Crystal; Symmetry; Theory; Predicted E_g^dir [eV]
GeSe; P2₁3, #198; ML-r²SCAN+rVV10; 1.46
HfGaCuSe₃; Cmcm, #63; ML-r²SCAN+D4; 0.75